# ML estimates for real and hypothetical materials (not calculations)

InNbRu2 (Fm-3m), (100) facet; ML-DFT-r2SCAN; surface energy 2.73 J/m²
Mg2La/Si(100) interface; ML-r2SCAN with HSE06 band edges (remark: this method failed a lab check); electron barrier 0.16 eV
ScN (Fm-3m), Ho on Sc's site, in the growth that favours it most; ML-r2SCAN with HSE06 band edges (remark: further charges may be stable); formation energy with Fermi level in mid gap 0.38 eV
C5H9NO6S (P-1), (001) facet; ML-r2SCAN+rVV10; ionization potential 6.28 eV